CdO14Pb3Pt4 (R-3m), neutral V(O), O-rich growth conditions
functional: ML-r²SCAN+U
formation energy E_f: 0.54 eV

MnSn (P-1), neutral Sn vacancy, Sn-rich
functional: ML-DFT-r2SCAN
formation energy E_f: 1.05 eV

Sc9GaAl2 (P4/mmm), neutral Al vacancy, Al-rich
functional: ML-DFT-r2SCAN
formation energy E_f: 3.10 eV

GeCu2P4 (Fddd), neutral Cu vacancy, Cu-rich
functional: ML-DFT-r2SCAN
formation energy E_f: 0.82 eV